{"formula": "ScNiSi on top of SiGe(100)", "xc": "ML-r2SCAN with HSE06 band edges", "remark": "this method failed a lab check", "Schottky barrier height for electrons [eV]": 0.44}
{"formula": "RuB₂ on top of InAlAs₂(001)", "xc": "ML-r2SCAN with HSE06 band edges", "remark": "this method failed a lab check", "Schottky barrier height for electrons [eV]": 0.52}
{"formula": "Pt3In on CdZnTe2(110)", "xc": "ML-r2SCAN with HSE06 band edges", "remark": "this method failed a lab check", "Schottky barrier height for electrons [eV]": 0.66}
{"formula": "HfRh₃ on top of GaAs(110)", "xc": "ML-r2SCAN with HSE06 band edges", "remark": "this method failed a lab check", "Schottky barrier height for electrons [eV]": 0.58}
{"formula": "HfGe₂ on top of 3C-SiC(100)", "xc": "ML-r2SCAN with HSE06 band edges", "remark": "this method failed a lab check", "Schottky barrier height for electrons [eV]": 0.44}
{"formula": "IrSi on β-Ga2O3(001)", "xc": "ML-r2SCAN with HSE06 band edges", "remark": "this method failed a lab check", "Schottky barrier height for electrons [eV]": 0.49}
{"formula": "CrB₂ on top of Si(111), with O segregated at the interface", "xc": "ML-r2SCAN with HSE06 band edges", "remark": "this method failed a lab check", "Schottky barrier height for electrons [eV]": 0.56}
{"formula": "LaCu₂ on top of In₂AsP(001)", "xc": "ML-r2SCAN with HSE06 band edges", "remark": "this method failed a lab check", "Schottky barrier height for electrons [eV]": -0.37}
{"formula": "Ni₂Si on top of F-terminated diamond(111)", "xc": "ML-r2SCAN with HSE06 band edges", "remark": "this method failed a lab check", "Schottky barrier height for electrons [eV]": 0.94}
{"formula": "Co₂Si on top of Ge(110)", "xc": "ML-r2SCAN with HSE06 band edges", "remark": "this method failed a lab check", "Schottky barrier height for electrons [eV]": 0.50}
{"formula": "PtPb₄ on top of ZnO(101̄0)", "xc": "ML-r2SCAN with HSE06 band edges", "remark": "this method failed a lab check", "Schottky barrier height for electrons [eV]": 0.03}
{"formula": "Ti₃Pd₅ on top of AlN(0001̄)", "xc": "ML-r2SCAN with HSE06 band edges", "remark": "this method failed a lab check", "Schottky barrier height for electrons [eV]": 2.46}
{"formula": "MoB on AlGaN2(000-1)", "xc": "ML-r2SCAN with HSE06 band edges", "remark": "this method failed a lab check", "Schottky barrier height for electrons [eV]": 1.31}
{"formula": "CoAl on top of 4H-SiC(0001̄)", "xc": "ML-r2SCAN with HSE06 band edges", "remark": "this method failed a lab check", "Schottky barrier height for electrons [eV]": 1.10}
{"formula": "MoNi₃ on top of 6H-SiC(0001)", "xc": "ML-r2SCAN with HSE06 band edges", "remark": "this method failed a lab check", "Schottky barrier height for electrons [eV]": 1.27}
{"formula": "HfIr3 on Si(001), with segregated Zr", "xc": "ML-r2SCAN with HSE06 band edges", "remark": "this method failed a lab check", "Schottky barrier height for electrons [eV]": 0.49}